Surrogate-model predictions for materials that may not exist.

monolayer SnO on Mg(10-10)
functional: ML-r²SCAN+rVV10
unrelaxed work of separation: 0.37 J/m²

trigonal ordered Na1.5Li1.5As(21-30) surface [P-3m1]
functional: ML-r²SCAN
ionization potential: 2.85 eV

monoclinic Sr2In2SnS7 [P21/m]
functional: ML-r²SCAN+rVV10
remark: without LO-TO splitting
highest zone-center phonon: 353 cm-1

tetragonal Be4As2S [I-4m2]
functional: ML-HSE06
electronic permittivity: 8.1